Provenance: each value below was estimated by a machine-learned model emulating the named method, and none was calculated or measured. Some random noise has been added.

The entry for a single vanadium interstitial at the Si3Ge(001) face beneath a layer of amorphous Ga2O3 (remark: an idealized interface; a learned potential made the glass) records the surrogate r2SCAN segregation energy per dopant atom as about -3.2 eV.
The surrogate r2SCAN+rVV10 prediction for the relaxed separation work of Ce(111) on α-MoB-type MoB(110) with 10.7 B atoms per square nanometre trapped beneath the film (remark: this method has passed no lab check, and failed one on pairs that react) is 4.2 J/m².
The entry for the Ti_i defect in the first coordination shell of the Se_O substitutional defect in wurtzite BeO records the surrogate HSE06 pair binding energy (neutral charge states, negative if unbound) as about -0.2 eV.
As for one Hf atom in an interstitial position added to a dopant-vacancy complex of composition S2V in germanium (remark: all defects neutral), the interstitial-to-cluster binding energy with surrogate HSE06 comes out at 3.2 eV.
The surrogate r2SCAN number for the segregation energy (best interface site versus semiconductor bulk, negative values favour pile-up) of an interface between Gd5Si3 and Si(111) containing an interstitial W atom (remark: an idealized interface) is about -3.34 eV.
In surrogate r2SCAN, the solute segregation energy (energy with the dopant at its preferred interface site less that with it in the semiconductor) associated with Ta at an interstitial site in the interfacial region of Ti2AlC (MAX phase)/SiGe(001) (remark: an idealized interface) is about -3.4 eV.
The surrogate HSE06 data give the neutral binding energy (referenced to the two isolated neutral defects, positive if pairing is favoured) for a defect pair in SiGe with a single P atom replacing Si next to a single Pd atom replacing Ge as 1.8 eV.
At the surrogate r2SCAN+rVV10 level, the work of separation after relaxation for the La(111)/fluorite-type CaF2(110) junction incorporating 3.2e14 atoms/cm² of B (remark: this method failed a lab check: a work of adhesion's change between two substrates) is 0.7 J/m².
Using surrogate HSE06, we find that the neutral binding energy (referenced to the two isolated neutral defects, positive if pairing is favoured) for S at a site normally held by Ge as a nearest neighbour of a single Ga atom replacing Ge in germanium is 1.87 eV.
The surrogate HSE06 prediction for the neutral-pair binding energy of the nearest-neighbour configuration of Co at an interstitial site and one P atom in place of a host Si atom in silicon is 0.2 eV.
At the surrogate HSE06 level, the defect-pair binding energy for the Sr_La substitutional defect and Sb substituting for O side by side in rhombohedral LaAlO3 (remark: all defects neutral) is 1.09 eV.
If surrogate HSE06 is used for B on the Si sublattice adjacent to substitutional Cr on the Ge site in SiGe, ordered as zinc blende (the real alloy is random), the resulting defect-pair binding energy (all species neutral, positive for attraction) is 0.7 eV.
The surrogate HSE06 prediction for the neutral-state binding energy of a defect pair in germanium with B at a site normally held by Ge next to Be on a host lattice site is -0.1 eV.
Question: For the In(101)/ZrC(001) (rock salt structure) interface with Cl at 1.25 monolayer coverage (remark: not checked against measurements), what is the relaxed work of separation in surrogate r2SCAN? Answer: 0.46 J/m².
The relaxed work of separation obtained with surrogate r2SCAN+rVV10 for the interface between Cu(111) and tugarinovite-type MoO2(-101) containing Al at 1/4 monolayer coverage (remark: this method has passed no lab check, and failed one on pairs that react) is about 2.22 J/m².
Next is the Ga(010)-on-ThO2(110) (fluorite structure) interface carrying 1 ML of H (remark: this method failed a lab check: a work of adhesion's change between two substrates), where surrogate r2SCAN+rVV10 puts the relaxed separation work at about 1.00 J/m².
